Estimated by a model fitted to DFT

compound  symmetry  system  method  result
ZrO2  P42/nmc  interstitial Zn atoms in the +2 charge state, tetragonal  estimated HSE06  migration barrier 1.7 eV
silicon  -  Nb_Si + V_Si complex in charge state 0  ML-predicted HSE06  energy barrier for diffusion (excluding formation) 2.17 eV
GaSb  F-43m  tungsten migration by the vacancy mechanism, zinc-blende, on Ga's site, paired with a vacancy of Ga, charge 0  ML-HSE06  migration barrier 2.16 eV
CoSi2  -  Mo on the Si site paired with a Si vacancy, fluorite-type  ML-r2SCAN  kinetic barrier to long-range diffusion 2.02 eV
AlN  P63mc  Mo migration by the interstitial mechanism, wurtzite, charge +1  ML-r2SCAN  hopping barrier for long-range diffusion 1.98 eV
SiC  F-43m  Lu_C with a neighbouring V_C, q = -2, 3C  ML-r2SCAN  kinetic barrier to long-range diffusion 4.8 eV
C  -  0 state of vacancy-mediated Re_C (V_C partner), diamond-cubic  ML-estimated r2SCAN  kinetic barrier to long-range diffusion 7.56 eV
BAs  F-43m  migration of interstitial Si, zinc-blende, charge +4  ML-predicted HSE06  rate-limiting migration barrier 2.57 eV
rhombohedral LaAlO3  -  interstitial Ca atom [+2]  ML-estimated HSE06  rate-limiting migration barrier 1.56 eV
fcc Pt  -  Br_Pt–V_Pt pair  ML-r2SCAN  activation energy for migration 0.98 eV
BN  F-43m  Nb migration by the vacancy mechanism, zinc-blende, on B's site, paired with a vacancy of B, charge -1  surrogate r2SCAN  migration enthalpy 3.68 eV
ZnTe  F-43m  vacancy-mediated Ga_Te (V_Te partner) in charge state +1, zinc-blende  ML-predicted HSE06  migration energy 1.64 eV
monoclinic HfO2  -  Ru interstitial with charge +4  surrogate r2SCAN  hopping barrier for long-range diffusion 3.18 eV
SrTiO3  -  P_O–V_O complex in the -1 charge state, tetragonal  ML-predicted HSE06  kinetic barrier to long-range diffusion 2.57 eV
zinc-blende ZnS  -  Ga_int carrying total charge +1  estimated HSE06  migration barrier 0.96 eV
bixbyite Sc2O3  -  Sb_i in charge state +3  ML-predicted r2SCAN  migration barrier 1.83 eV
GaP  -  C on interstitial sites with charge -2, zinc-blende  surrogate r2SCAN  migration enthalpy 1.13 eV
Ge  Fd-3m  Pd substituting Ge and migrating via a Ge vacancy in charge state 0, diamond-cubic  ML-estimated r2SCAN  migration barrier 0.94 eV
In2O3  Ia-3  interstitial Ag diffusion, bixbyite, charge +2  estimated r2SCAN  migration barrier 0.77 eV
ZnO  P63mc  B_i with charge +1, wurtzite  surrogate HSE06  migration barrier 1.19 eV
wurtzite BeO  -  As_i carrying total charge +3  surrogate r2SCAN  migration energy 1.97 eV
ZnSe  -  +1 state of Cr_i, zinc-blende  estimated HSE06  migration barrier 0.5 eV
Y2O3  Ia-3  Cl on the O site paired with a O vacancy carrying total charge +1, bixbyite  estimated r2SCAN  migration barrier 2.69 eV
Ga2O3  C2/m  N(i)^-3, β-phase  ML-predicted HSE06  migration barrier 1.54 eV